Estimates, from a fitted model

Each compound, then its ML-estimated optical dielectric constant
Al$_{0.64}$Ga$_{0.1725}$In$_{0.13}$Mn$_{0.0575}$N: 4.7
Sr2CuCl1.8Br0.2O2: 4.3
Ge2Y2Te4Se: 16
CuMnTb$_2$O$_6$: 5.8
Ga$_2$BP$_3$: 9
WBa$_2$S$_4$: 6.4
Hf$_{0.88}$Y$_{0.12}$O$_{1.9}$: 4.4
Ag$_2$FeKO$_3$ (Pnma, orthorhombic): 4.8
Hg$_2$Bi$_2$S$_5$: 10
Rb$_2$GeAs$_2$: 5.9
MnBi$_{0.25}$Sb$_{1.75}$Te$_4$: 30
GdKO$_2$: 3.5
Mo$_8$Fe$_3$Cs$_3$O$_{30}$: 3.7
BaYI$_5$: 4.3
Ga$_6$Mg$_5$O$_{14}$: 3.2
Al$_{0.39}$In$_{0.61}$N: 5.3
AgCoBr$_3$: 4.2
Sr$_8$SeBr$_4$O$_8$: 3.1
Mg$_2$Si$_2$C: 10
Ga$_3$Fe$_2$Sm$_3$O$_{12}$: 4.2
FeAgSi2O6: 3.6
Cl$_3$NaNi: 2.9
BeRbF$_3$: 1.8
Na$_{0.05}$Cu$_{0.75}$InAg$_{0.15}$Te$_2$: 9
Pb$_{1.83}$Mg$_{0.4}$Nb$_{1.6}$O$_{6.39}$: 5.7
Hf4GeTe10: 13
TiNF: 6.5
FeHoS$_3$: 9
Mg$_{0.18}$Fe$_{0.82}$O: 5.0
CuPt2S3 (Pnma): 14
Eu3Nb5FeO18: 5.1
Ag$_{0.47}$Co$_{0.53}$Cr$_2$S$_4$: 11